melt-quenched amorphous Te-Ge-Si (25 at.% Ge and 5 at.% Si, balance Te)
functional: ML-r2SCAN meta-GGA
remark: a learned potential made the glass
static dielectric constant ε0: 23.6

melt-quenched amorphous tin gallium silicon aluminum oxide (Ga/(Sn+Ga+Si+Al) = 0.23, Si/(Sn+Ga+Si+Al) = 0.12, Al/(Sn+Ga+Si+Al) = 0.04)
functional: ML-r2SCAN meta-GGA
remark: a learned potential made the glass
static dielectric constant ε0: 12.5